Estimates from a network trained on simulations for materials that may not exist (not simulated directly)

With ML-r2SCAN, we obtain for a neutral S vacancy in Mg3Cd3Zn2S8 (R3m) (S-rich) a total magnetic moment change ΔM of -0.01 μB.
Calculations on a neutral vacant aluminum site in orthorhombic La$_3$AlGe (Pmc2$_1$) (Al-rich regime) with ML-r2SCAN yield a total magnetic moment change ΔM of 0.01 μB.
With ML-r2SCAN, we obtain for a neutral vacant germanium site in monoclinic Ag$_4$CdGe$_2$O$_7$ (Cc) (Ge-rich regime) a total magnetic moment change ΔM of 0.21 μB.
Calculations on a neutral vacant phosphorus site in hexagonal Mo$_2$NP (P6$_3$/mmc) (P-rich regime) with ML-r2SCAN yield a total magnetic moment change ΔM of 0.00 μB.
Calculations on a neutral vacant oxygen site in tetragonal SrY$_2$Bi$_2$WO$_9$ (P$\bar{4}$m2) (O-rich regime) with ML-r²SCAN+U yield a total magnetic moment change ΔM of 0.01 μB.
Calculations on a neutral Ti vacancy in TiIrSi (Pnma) (Ti-rich) with ML-r2SCAN yield a total magnetic moment change ΔM of 0.00 μB.
With ML-r2SCAN, we obtain for a neutral vacant platinum site in orthorhombic Pt$_{13}$Ga$_3$ (Amm2) (Pt-rich regime) a total magnetic moment change ΔM of 0.00 μB.
Calculations on a neutral vacant europium site in orthorhombic EuNiO$_3$ (Pnma) (Eu-rich regime) with ML-r²SCAN+U yield a total magnetic moment change ΔM of -5.40 μB.
With ML-r2SCAN, we obtain for a neutral vacant tantalum site in cubic TaPt$_3$ (Pm$\bar{3}$m) (Ta-rich regime) a total magnetic moment change ΔM of -0.49 μB.
With ML-r2SCAN, we obtain for a neutral Pd vacancy in PdW7 (Im-3m) (Pd-rich) a total magnetic moment change ΔM of -0.01 μB.
Calculations on a neutral vacant oxygen site in tetragonal Zn$_8$Sb$_4$I$_6$O$_7$F$_4$ (P4$_2$/m) (O-rich regime) with ML-r2SCAN yield a total magnetic moment change ΔM of 0.00 μB.
Calculations on a neutral vacant niobium site in cubic Nb$_3$Ga$_2$Rh (P4$_1$32) (Nb-rich regime) with ML-r2SCAN yield a total magnetic moment change ΔM of 0.00 μB.
With ML-r2SCAN, we obtain for a neutral vacant selenium site in rhombohedral ordered YSe$_{0.75}$S$_{0.25}$ (R$\bar{3}$m) (Se-rich regime) a total magnetic moment change ΔM of 0.00 μB.
With ML-r2SCAN, we obtain for a neutral Zn vacancy in RhZn (P-3m1) (Zn-rich) a total magnetic moment change ΔM of -0.01 μB.
With ML-r2SCAN, we obtain for a neutral vacant yttrium site in cubic Y$_3$InO$_6$ (Ia$\bar{3}$) (Y-rich regime) a total magnetic moment change ΔM of 1.01 μB.
Calculations on a neutral Se vacancy in B2Cr3Se12 (Pbcn) (Se-rich) with ML-r2SCAN yield a total magnetic moment change ΔM of 0.29 μB.
Calculations on a neutral O vacancy in Tl2TiO3 (P21) (O-rich) with ML-r2SCAN yield a total magnetic moment change ΔM of 0.00 μB.
Calculations on a neutral vacant fluorine site in cubic TlBC$_3$ClF$_9$ (P2$_1$3) (F-rich regime) with ML-r2SCAN yield a total magnetic moment change ΔM of 0.98 μB.
With ML-r2SCAN, we obtain for a neutral vacant oxygen site in rhombohedral ordered In$_{1.5}$Al$_{0.5}$O$_3$ (R$\bar{3}$) (O-rich regime) a total magnetic moment change ΔM of 0.00 μB.
With ML-r2SCAN, we obtain for a neutral Pd vacancy in IrPd2B (P6222) (Pd-rich) a total magnetic moment change ΔM of 0.00 μB.
Calculations on a neutral vacant oxygen site in tetragonal potassium osmate (K$_2$OsO$_4$) (I4/mmm) (O-rich regime) with ML-r2SCAN yield a total magnetic moment change ΔM of 0.04 μB.
Calculations on a neutral vacant cadmium site in cubic cadmium sulfide (CdS) (F$\bar{4}$3m) (Cd-rich regime) with ML-r2SCAN yield a total magnetic moment change ΔM of 0.00 μB.
Calculations on a neutral vacant copper site in tetragonal Sc$_{16}$Cu$_4$Sn$_5$Pd$_{15}$ (P4/mmm) (Cu-rich regime) with ML-r2SCAN yield a total magnetic moment change ΔM of 0.00 μB.
With ML-r2SCAN, we obtain for a neutral vacant yttrium site in rhombohedral YNi$_3$Rh$_9$ (R32) (Y-rich regime) a total magnetic moment change ΔM of 0.78 μB.
With ML-r2SCAN, we obtain for a neutral vacant phosphorus site in hexagonal O$_2$Co$_{12}$P$_7$ (P$\bar{6}$) (P-rich regime) a total magnetic moment change ΔM of -0.07 μB.
With ML-r2SCAN, we obtain for a neutral vacant oxygen site in triclinic Sr$_2$B$_{10}$O$_{17}$ (P$\bar{1}$) (O-rich regime) a total magnetic moment change ΔM of 0.00 μB.
With ML-r2SCAN, we obtain for a neutral vacant zinc site in orthorhombic ordered Mg$_{0.25}$Zn$_{0.75}$O (Pmn2$_1$) (Zn-rich regime) a total magnetic moment change ΔM of 2.07 μB.
Calculations on a neutral vacant iron site in trigonal Ag$_2$InFeO$_4$ (P$\bar{3}$m1) (Fe-rich regime) with ML-r2SCAN yield a total magnetic moment change ΔM of 4.51 μB.
Calculations on a neutral Ni vacancy in Er3Zr6Ga3Ni6Pt (P4mm) (Ni-rich) with ML-r2SCAN (remark: 4f moments left out) yield a total magnetic moment change ΔM of 0.00 μB.
Calculations on a neutral vacant oxygen site in hexagonal YGaO$_3$ (P6$_3$cm) (O-rich regime) with ML-r2SCAN yield a total magnetic moment change ΔM of 0.01 μB.
Calculations on a neutral vacant gadolinium site in rhombohedral Gd$_6$IrO$_{12}$ (R$\bar{3}$) (Gd-rich regime) with ML-r2SCAN yield a total magnetic moment change ΔM of 4.68 μB.
With ML-r2SCAN, we obtain for a neutral vacant zirconium site in cubic ZrNi$_4$Sn (F$\bar{4}$3m) (Zr-rich regime) a total magnetic moment change ΔM of -0.02 μB.